Predictions of a model fitted to DFT for known or invented materials:

With ML-r²SCAN with HSE06's shift, we obtain for a-HfZrON (22.7 at.% Hf, 19.3 at.% Zr, 5.8 at.% O and 52.2 at.% N) (remark: a learned potential made the glass; this method failed a lab check) a predicted Tauc band gap of 2.69 eV.
Calculations on a-HfBON (21.2 at.% Hf, 17.3 at.% B, 48 at.% O and 13.5 at.% N) with ML-r²SCAN with HSE06's shift (remark: a learned potential made the glass; this method failed a lab check) yield a predicted Tauc band gap of 4.34 eV.